Estimates, from a fitted model

For each compound: ML-estimated band gap energy [eV]; ML-estimated formation enthalpy [eV/atom]; ML-estimated highest phonon frequency [cm⁻¹]; ML-estimated coefficient of thermal conductivity [W/mK]
BaNdCuSe3 | 1.94 -1.80 190 1.10
Zn0.37Mg0.63WO4 [P2/c] | 4.06 -2.44 922 3.22
Zn0.4Cd2.6P2 | 0.79 -0.23 306 2.12
BaHgSnO4 | 2.80 -1.93 691 2.15
SmGdTe2.5Se0.5 | 0.75 -1.70 181 0.83
CsHoO2 | 4.71 -3.00 472 2.09
LuNb3(PS4)6 | 1.79 -0.65 666 1.67
Cs19H19C4N4O19F7 | 4.85 -1.59 2905 0.51
Ge0.96Pb0.04 | 0.48 0.02 290 8.6
In2Bi3Se7I0.9Cl0.1 | 1.22 -0.44 203 0.475
K3Sm(SbS4)2 | 2.08 -1.08 406 0.86
PbCdGeS4 | 2.24 -0.57 400 0.82
Cs2LiNb0.2V0.8Se4 | 1.67 -1.20 450 0.65
EuNi1.2C4.8N8 | 2.62 -0.15 2221 4.78
AgBiS1.95Se0.05 | 0.92 -0.26 274 0.321
BrSbOF9 [P2_1/c] | 4.28 -1.54 955 1.02
Al0.08B0.92N [P6_3mc] | 6.12 -1.30 1311 56
Ag1.9Cu1.1PS4 | 2.44 -0.32 522 0.430
CoTlTe2 | 0.17 -0.24 232 1.98
HgAgPS4 | 2.45 -0.31 538 0.58
Nb2Co3O8 | 2.44 -2.15 811 2.32
Ba8Al10Fe12S41 | 1.45 -1.35 490 1.42
PbGdO2Br | 3.61 -2.44 514 1.22
EuAg2GeSe4 | 1.76 -0.79 268 0.56
Ba2Sb7O14F | 3.17 -1.93 784 1.24
GeSe0.7S0.3 | 1.30 -0.30 283 1.40
TiOSe | 0.51 -2.18 581 4.20
In1.5Ag1.2Se1.8 | 0.77 -0.40 194 0.73
MgS5Sn2 [Pccn] | 2.00 -0.77 377 1.50
RuSi2 | 0.83 -0.50 488 16.8
Ho1.2Gd0.8O3 | 5.46 -3.86 619 3.66
ZnSb2 | 0.62 -0.12 208 4.01